Surrogate-model predictions

Calculations on Pnma Ni2Ge(001) on a P63/mmc TaS2(0001) substrate with surrogate r²SCAN+rVV10 yield an ideal work of separation of 1.9 J/m².
Calculations on CuAu(101)/ReB2(10−10) (rhenium diboride type) with surrogate r²SCAN+rVV10 (remark: this method has passed no lab check, and failed one on pairs that react) yield an ideal work of separation of 3.3 J/m².